| Compound | Space group | Method | Spin-splitting coefficient αCB [eV Å] |
|---|---|---|---|
| Li8ZrO6 | #148 | ML-r2SCAN + spin-orbit coupling | 0.0000 |
| K3La2AcTe6 | C2/m | ML-r2SCAN + spin-orbit coupling | 0.0000 |
| KRbV2Te2O12 | P-31c | ML-r2SCAN + spin-orbit coupling | 0.0000 |
| MgGeAsP | #9 | ML-r2SCAN + spin-orbit coupling | 0.1246 |
| SrPdF4 | Fddd | ML-r2SCAN + spin-orbit coupling | 0.0000 |
| Rb2NaCuH4 | #2 | ML-r2SCAN + spin-orbit coupling | 0.0000 |
| Ca4Sn4P2Pt2O19 | #121 | ML-r2SCAN + spin-orbit coupling | 0.0736 |
| CsGaSe2 | #166 | ML-r2SCAN + spin-orbit coupling | 0.0000 |
| ZnAt2 | #186 | ML-r2SCAN + spin-orbit coupling | 0.3049 |
| KU6Tl3Br8O40 | #2 | ML-r2SCAN + spin-orbit coupling | 0.0000 |
| HfSn7O16 | #71 | ML-r2SCAN + spin-orbit coupling | 0.0000 |
| Sr3YB9O18 | P63/m | ML-r2SCAN + spin-orbit coupling | 0.0000 |
| Ca3InN3 | #176 | ML-r2SCAN + spin-orbit coupling | 0.0000 |
| beta-dipotassium chromate | - | ML-r2SCAN + spin-orbit coupling | 0.0000 |
| LaAuS | #166 | ML-r2SCAN + spin-orbit coupling | 0.0000 |
| Ra3YN3 | P63/m | ML-r2SCAN + spin-orbit coupling | 0.0000 |
| H2RuF6 | #156 | ML-r2SCAN + spin-orbit coupling | 0.0756 |
| Cs2Rb2ZrS4 | P42/mcm | ML-r2SCAN + spin-orbit coupling | 0.0000 |
| lead(IV) fluoride | #141 | ML-r2SCAN + spin-orbit coupling | 0.0000 |
| Sn10H9BrO2 | P-1 | ML-r2SCAN + spin-orbit coupling | 0.0000 |
| C13H10ClTaO | P-1 | ML-r2SCAN + spin-orbit coupling | 0.0000 |
| cadmium sulphite | #14 | ML-r2SCAN + spin-orbit coupling | 0.0000 |
| Cs3OAt | P63/mmc | ML-r2SCAN + spin-orbit coupling | 0.0000 |
| Rb2Mo2O5(SeO3)2 | C2/c | ML-r2SCAN + spin-orbit coupling | 0.0000 |